About these data: all values are estimated by a machine-learned model of the named method and are neither calculated nor measured. Some random noise has been added.

In the case of the 1NN complex of a single H atom replacing Se with one Br atom in place of a host Se atom in monolayer MoSe2, the pair stabilization energy (energy saved by combining two neutral defects into a neutral complex) from surrogate HSE06 is 1.31 eV.
Surrogate HSE06 | the Bi_As substitutional defect and a single Co interstitial on neighbouring sites in zinc-blende GaAs | pair binding energy (energy of the isolated neutral defects minus that of the neutral pair) | about 0.0 eV
In the surrogate HSE06 description of rutile TiO2 with Nb on the Ti sublattice sitting right next to F occupying one O site, the binding energy (energy released when two neutral defects form a neutral pair) is about 0.60 eV.
For reference, the surrogate HSE06 pair dissociation energy (energy needed to split the neutral pair into isolated neutral defects) for As occupying one Hf site directly beside one W atom in place of a host Hf atom in Hf0.5Zr0.5O2 in hafnia's polar orthorhombic form, with Hf and Zr in alternate (001) planes is 4.7 eV.
With exchange and correlation described by surrogate HSE06, the binding energy (neutral pair relative to its separate neutral parts, positive if bound) for the Al interstitial with Sr at a site normally held by In as its nearest neighbour in In0.5Ga0.5As, with In and Ga in alternate (001) planes (the real alloy is mostly random) is 1.9 eV.
The binding energy (energy released when two neutral defects form a neutral pair) that surrogate HSE06 assigns to CdTe containing substitutional Al on the Cd site and W substituting for Cd as nearest neighbours is -0.04 eV.
Property: neutral-pair binding energy (positive when the pair is more stable than its separate neutral parts); system: a defect pair in Sc2O3 (Ia-3) with substitutional Cl on the O site next to a vacancy on the Sc sublattice; surrogate HSE06 value: 5.81 eV.
Applied to wurtzite ZnO containing Ru at an interstitial site and one Zr atom in an interstitial position as nearest neighbours (remark: all defects neutral), surrogate HSE06 gives the binding energy as about 0.8 eV.
Within the surrogate HSE06 approximation, the pair dissociation energy (energy needed to split the neutral pair into isolated neutral defects) for a pair of adjacent defects in bulk hexagonal BN comprising the Ru_i defect and Co at an interstitial site takes the value 2.09 eV.
For a complex of the Mo_i defect and a single Si atom replacing In at nearest-neighbour separation in In0.5Ga0.5As, with In and Ga in alternate (001) planes (the real alloy is mostly random), we find the surrogate HSE06 neutral-state binding energy to be 0.9 eV.
Surrogate HSE06 puts the pairwise binding energy for the nearest-neighbour pair of interstitial Cl and a single F interstitial in anatase TiO2 (remark: all defects neutral) at 0.5 eV.
This section concerns one F atom in place of a host O atom with an interstitial Na atom as its nearest neighbour in cuprite Cu2O, whose association energy (energy released on pairing, with all species neutral) in surrogate HSE06 is about 1.7 eV.
What does surrogate HSE06 give for the defect-pair binding energy (all species neutral, positive for attraction) of a single Bi atom replacing Sr in the first coordination shell of the Mo_i defect in tetragonal SrTiO3? about 1.6 eV.
System: a pair of adjacent defects in ZrO2 (P21/c) comprising substitutional Sb on the O site and Hf on the Zr sublattice; functional: surrogate HSE06; pairing energy (isolated neutral defects minus neutral pair, positive if bound): -0.3 eV.
Within the surrogate HSE06 approximation, the neutral-pair binding energy (positive when the pair is more stable than its separate neutral parts) for a complex of C on the Sn sublattice and Sb at a site normally held by O at nearest-neighbour separation in rutile SnO2 takes the value 3.2 eV.
Applied to C at an interstitial site and Hf occupying one Ga site on neighbouring sites in wurtzite GaN, surrogate HSE06 gives the binding energy (drop in energy from two distant neutral defects to one neutral pair) as 1.8 eV.
The table lists the surrogate HSE06 neutral-pair binding energy (positive when the pair is more stable than its separate neutral parts) for a defect pair in Sc2O3 with Co occupying one Sc site next to substitutional P on the O site as 2.01 eV.
